Every entry in this file is a machine-learned estimate of what the listed functional would return, not a calculated or measured result. Some random noise has been added.

The binding energy (drop in energy from two distant neutral defects to one neutral pair) for 1L-WS₂ containing the Ta-on-W substitution and an adsorbed Na atom as nearest neighbours, according to ML-predicted HSE06, is 2.2 eV.
In the ML-predicted HSE06 description of a vacancy of O next to interstitial Fe in HfSiO4 (I41/amd), the complex binding energy (neutral defects, energy cost of separating the pair) is 3.1 eV.
This section concerns the As–Ag complex (As$_\text{Cd}$–Ag$_\text{i}$) in CdTe, whose pair binding energy (isolated defects minus complex) for neutral defects in ML-predicted HSE06 is 0.5 eV.
Applied to the Se vacancy in 1L-MoSe₂ after capturing an extra F atom on the monolayer, ML-predicted HSE06 gives the neutral binding energy (referenced to the two isolated neutral defects, positive if pairing is favoured) as about 4.57 eV.
For the Zn interstitial complexed with Bi replacing O in cubic Y2O3 (Ia-3), the E_b (neutral defects, positive means attraction) at the ML-predicted HSE06 level of theory is about 3.51 eV.
For interstitial Cr next to interstitial Cu in zinc-blende GaP (F-43m), the E_bind (neutral pair from neutral constituents, energy cost of separating the pair) expected from ML-predicted HSE06 is about 0.3 eV.
Our ML-predicted HSE06 estimate of the binding energy (positive if they attract) (between neutral defects) for the H-Sc pair (H_As–Scᵢ) in cubic boron arsenide (F4̄3m, cubic) is about 3.6 eV.
Next is a Re–Cu defect pair (Re_Si–Cu_i) in 3C-silicon carbide, where ML-predicted HSE06 puts the E_bind for neutral defects (> 0 is attractive) at about 1.9 eV.
The value we adopt for the ML-predicted HSE06 binding energy E<sub>b</sub> (neutral pair from neutral constituents, energy cost of separating the pair) of Co on W's site next to In on W's site in 2H-WSe2 (P63/mmc) is 0.8 eV.
